Compound	Symmetry	Functional	Remark	Result
In(001)/WSe$_2$ monolayer	-	ML-r2SCAN+rVV10	-	unrelaxed work of separation 0.37 J/m²
interface of CaSnO$_3$ with CaZr$_x$Ge$_{1-x}$O$_3$ (x = 0.25), pseudomorphic on SrHf$_{0.75}$Ti$_{0.25}$O$_3$(001)	-	an ML model of a dielectric-dependent hybrid + SOC	this method failed a lab check	hole barrier from the first layer into the second -0.56 eV
(111) Fe$_2$SB$_2$ surface	Cmmm, orthorhombic	an ML model of the study of adsorption in HSE06+D4 (starting from r2SCAN's structures)	-	adsorption energy of N by HSE06+D4 -0.40 eV
WMo$_7$Ge$_4$Si$_{12}$	I4/mmm, tetragonal	ML-DFT-r2SCAN	-	estimated band gap 0.00 eV